ML-DFT-r2SCAN gives a-Bi0.67Mg0.33O1.335 (remark: a learned potential made the glass) a static dielectric constant ε_0 of 21.
ML-DFT-r2SCAN gives amorphous La53Al47 oxide (remark: a learned potential made the glass) a static dielectric constant ε_0 of 18.
ML-DFT-r2SCAN predicts that amorphous Ta64Ti20Y8Zr8 oxide (remark: a learned potential made the glass) has a static dielectric constant ε_0 of 21.
ML-DFT-r2SCAN predicts that a-Sn0.88Si0.07In0.05O1.975 (remark: a learned potential made the glass) has a static dielectric constant ε_0 of 14.
ML-DFT-r2SCAN gives a-Si0.7Ca0.3O1.7 (remark: a learned potential made the glass) a static dielectric constant ε_0 of 6.6.
ML-DFT-r2SCAN predicts that a-ZrSrScOxNy (Zr:Sr:Sc = 76:19:5, O:N = 80:20) (remark: a learned potential made the glass) has a static dielectric constant ε_0 of 22.
ML-DFT-r2SCAN predicts that a-Si0.49Al0.44Sc0.07O1.745 (remark: a learned potential made the glass) has a static dielectric constant ε_0 of 6.1.
ML-DFT-r2SCAN predicts that amorphous Si67Zr23Ca10 oxynitride with 44% N (remark: a learned potential made the glass) has a static dielectric constant ε_0 of 11.